Estimated by a model fitted to DFT

[estimated r2SCAN+rVV10] Pcca BiGaO3(010) on Fm-3m PbF2(111): work of separation W_sep = 0.32 J m⁻²
[estimated r2SCAN+rVV10] rutile iridium oxide (110) deposited on rock-salt indium monotelluride (110): work of separation W_sep = 1.81 J m⁻²
[estimated r2SCAN+rVV10] Fm-3m LaMg3(111) on Pnnm RuSb2(110) (remark: this method failed a lab check: work of separation): work of separation W_sep = 2.57 J m⁻²
[estimated r2SCAN+rVV10] bcc sodium (110) deposited on orthorhombic Bi2GeO5 (100) (remark: this method failed a lab check: work of separation): work of separation W_sep = 1.28 J m⁻²
[estimated r2SCAN+rVV10] vanadium (110)/rhenium diboride (11−20) (rhenium diboride structure) interface (remark: this method has passed no lab check, and failed one on pairs that react): work of separation W_sep = 6.09 J m⁻²
[estimated r2SCAN+rVV10] fcc silver (111) deposited on cubic germanium (110) (remark: this method failed a lab check: work of separation): work of separation W_sep = 1.75 J m⁻²
[estimated r2SCAN+rVV10] Fm-3m Pt(100) on Pnma Sb2S3(101) (remark: this method failed a lab check: work of separation): work of separation W_sep = 1.87 J m⁻²
[estimated r2SCAN+rVV10] P63/mmc Re(10-10) on Pnma SrSnO3(010) (remark: this method failed a lab check: work of separation): work of separation W_sep = 2.59 J m⁻²
[estimated r2SCAN+rVV10] L10 platinum manganese (101) deposited on monoclinic Nb6C5 (021): work of separation W_sep = 3.45 J m⁻²
[estimated r2SCAN+rVV10] cubic PdCu3 (100) deposited on hexagonal ZrNi3 (0001): work of separation W_sep = 3.79 J m⁻²
[estimated r2SCAN+rVV10] I4/mcm Cr5B3(001) on I4/mmm Gd2BiO2(001): work of separation W_sep = 3.83 J m⁻²
[estimated r2SCAN+rVV10] orthorhombic iridium monosilicide (010) deposited on tetragonal molybdenum disilicide (101): work of separation W_sep = 3.64 J m⁻²
[estimated r2SCAN+rVV10] hexagonal niobium diboride (10-11) deposited on hexagonal scandium diboride (0001): work of separation W_sep = 3.99 J m⁻²
[estimated r2SCAN+rVV10] Fddd Sc2Te3(001) on P-43m Cu3NbSe4(110): work of separation W_sep = 0.78 J m⁻²
[estimated r2SCAN+rVV10] tetragonal zirconium monosulfide (001) deposited on tetragonal platinum(II) sulfide (110) (remark: this method failed a lab check: work of separation): work of separation W_sep = 0.98 J m⁻²
[estimated r2SCAN+rVV10] orthorhombic ditungsten carbide (101) deposited on α-MoGe2 (001): work of separation W_sep = 4.57 J m⁻²